Predictions of a model fitted to DFT (not calculations):

amorphous Ti87Ca13 oxide
functional: ML-r2SCAN+rVV10
remark: a learned potential made the glass
modulus of elasticity in tension: 115 GPa

amorphous La54W32Si14 oxide
functional: ML-r2SCAN+rVV10
remark: a learned potential made the glass
modulus of elasticity in tension: 61 GPa

amorphous Mn31Ti28Al22Lu19 oxide
functional: ML-r2SCAN+rVV10
remark: a learned potential made the glass
modulus of elasticity in tension: 98 GPa

amorphous B47Fe33Zr20
functional: ML-r²SCAN
remark: a learned potential made the glass; the modulus is about 15% above a fully relaxed glass's
modulus of elasticity in tension: 201 GPa

amorphous WO3-Al2O3 (molar ratio 98:2)
functional: ML-r2SCAN+rVV10
remark: a learned potential made the glass
modulus of elasticity in tension: 38.4 GPa

amorphous GeO2-K2O-SiO2 (molar ratio 86.8:9.9:3.3)
functional: ML-r2SCAN+rVV10
remark: a learned potential made the glass
modulus of elasticity in tension: 43.6 GPa

amorphous B35Si65 (density 1.916 g/cm³)
functional: ML-r2SCAN+rVV10
remark: a learned potential made the glass
modulus of elasticity in tension: 95 GPa

amorphous Zr48Ta39La13 oxide
functional: ML-r2SCAN+rVV10
remark: a learned potential made the glass
modulus of elasticity in tension: 111 GPa

amorphous Nb58Zr42
functional: ML-r²SCAN
remark: a learned potential made the glass; the modulus is about 15% above a fully relaxed glass's
modulus of elasticity in tension: 75 GPa

amorphous Ta2O5–SrO (56.2 mol% Ta2O5, 43.8 mol% SrO)
functional: ML-r2SCAN+rVV10
remark: a learned potential made the glass
modulus of elasticity in tension: 76 GPa

amorphous C60B23S17 (density 3.063 g/cm³)
functional: ML-r2SCAN+rVV10
remark: a learned potential made the glass
modulus of elasticity in tension: 471 GPa

amorphous Zr59Sn41 oxide
functional: ML-r2SCAN+rVV10
remark: a learned potential made the glass
modulus of elasticity in tension: 133 GPa

amorphous Se66In14Te14Ge6
functional: ML-r2SCAN+rVV10
remark: a learned potential made the glass
modulus of elasticity in tension: 20.0 GPa

amorphous Al0.56Si0.44O0.99N0.49
functional: ML-r2SCAN+rVV10
remark: a learned potential made the glass
modulus of elasticity in tension: 162 GPa

amorphous H55Si45 (density 1.704 g/cm³)
functional: ML-r2SCAN+rVV10
remark: a learned potential made the glass
modulus of elasticity in tension: 38.7 GPa

amorphous Nb64Ge21Se15
functional: ML-r2SCAN+rVV10
remark: a learned potential made the glass
modulus of elasticity in tension: 130 GPa